Estimates, from a fitted model

# ML-estimated ionization energy [eV]
Ge2H8SeBr2N4O2, 7.08
SnCH5Cl3N2, 6.83
Sn3P4, 5.11
FMgSeSr, 4.79
H5C10N3F, 5.92
SmAg3Br6, 6.85
Rb2ZnNaF6, 7.19
Pb0.98Sn2.02N4, 5.26